lanthana (La₂O₃) (P-3m1), temp. 300 K / ML-DFT-r2SCAN / polycrystalline lattice thermal conductivity (100 nm grain size): 3.2 W/m-K
Li₂CuFeO₄ (P2/m), temp. 300 K / ML-r2SCAN+U / polycrystalline lattice thermal conductivity (100 nm grain size): 7 W/m-K
Cr₆Cu₂GeSeS₁₁ (Imm2), temp. 300 K / ML-DFT-r2SCAN / polycrystalline lattice thermal conductivity (100 nm grain size): 4.0 W/m-K
K2AlH5 (P4/mmm), at 300 K / ML-DFT-r2SCAN / polycrystalline lattice thermal conductivity (100 nm grain size): 3.0 W/m-K
Na₂AuAlF₆ (C2/m), temp. 300 K / ML-DFT-r2SCAN / polycrystalline lattice thermal conductivity (100 nm grain size): 2.1 W/m-K
MgGa₂Te₄ (I-4), temp. 300 K / ML-r2SCAN+rVV10 / polycrystalline lattice thermal conductivity (100 nm grain size): 2.4 W/m-K
BaP (P-62m), temp. 300 K / ML-DFT-r2SCAN / polycrystalline lattice thermal conductivity (100 nm grain size): 1.8 W/m-K
C₁₈H₁₀S₂ (P2₁/c), temp. 300 K / ML-r2SCAN+rVV10 / polycrystalline lattice thermal conductivity (100 nm grain size): 1.5 W/m-K